Surrogate-model predictions

* zinc-blende ZnTe (F-43m), interstitial hydrogen diffusion, q=+1: surrogate r2SCAN migration barrier 0.51 eV
* 2H-WS2 (P63/mmc), As on S's site next to Zn on W's site: ML-HSE06 (remark: shallow levels aren't counted) acceptor ionization energy (0/-1) 0.45 eV
* baddeleyite (zirconium oxide), pair made of barium on the zirconium site and a nickel interstitial: ML-predicted HSE06 association energy ((Ba(Zr)–Ni(i))^-2 from Ba(Zr)^-2 + Ni(i)^0, positive means attraction) 0.48 eV
* zinc-blende GaAs (F-43m), As on Ga's site next to interstitial Fe: surrogate HSE06 association energy (EF at the CBM, positive means attraction) 0.52 eV
* 4H-carborundum (P63mc), Va(Si)-mediated W(Si) diffusion, q=0: ML-r2SCAN migration barrier 5.2 eV
* baddeleyite-type hafnium dioxide, pair made of lutetium on the hafnium site and a nitrogen interstitial: ML-HSE06 (remark: shallow levels aren't counted) donor ionization energy (+1/0) 3.45 eV
* cubic indium sesquioxide, pair made of carbon on the oxygen site and yttrium on the indium site: ML-HSE06 association energy ((C(O)–Y(In))^+6 from C(O)^+6 + Y(In)^0, positive means attraction) -0.03 eV
* rhombohedral lanthanum aluminum oxide, pair made of germanium on the aluminum site and a nickel interstitial: ML-HSE06 association energy (neutral defects, positive means attraction) 0.36 eV